ML estimates for known or invented materials (not first-principles results)

ML-r2SCAN predicts that cubic CaMgAuZn in F-43m has a spectral reflectance R(λ) at 550 nm of 83.2 %.
ML-r2SCAN gives tetragonal ZrTi3Al3B15 in I422 a spectral reflectance R(λ) at 550 nm of 48.0 %.
ML-r²SCAN+rVV10 gives rhombohedral La5NiSn9Ir in R3m a spectral reflectance R(λ) at 550 nm of 50.4 %.
ML-r2SCAN predicts that monoclinic LaZn4AgAu in Cm has a spectral reflectance R(λ) at 550 nm of 64.3 %.